# Values estimated by a neural network for possibly hypothetical materials

We ran ML-r2SCAN meta-GGA on neutral v_O in erbium hafnate pyrochlore (O-rich chemical potentials) and found that its defect formation energy is 5.95 eV.
We ran ML-r2SCAN meta-GGA on a neutral Ca vacancy in BaCa2 (Fd-3m) (Ca-rich) and found that its defect formation energy is 0.92 eV.
When neutral v_Cr in Cr₄Ni₃LaO₁₂ (Im3̄) (Cr-rich chemical potentials) is calculated with ML-r2SCAN meta-GGA, the defect formation energy is 6.74 eV.
We ran ML-r2SCAN meta-GGA on neutral v_C in Ti₂GeC (P6₃/mmc) (C-rich chemical potentials) and found that its defect formation energy is 3.39 eV.